- InP (110) [F4̄3m]/MoS₂ (0001) [P6₃/mmc] heterojunction, fit 2: ML-r2SCAN+rVV10 with HSE06 band edges valence band offset Ev(film) − Ev(substrate) 0.1 eV